Neural-network predictions for possibly hypothetical materials.

Compound	Method	Density [g/cm³]
glassy Ga₄As₃₈Se₃₀S₂₈ (at.%)	an ML model of a learned potential	3.76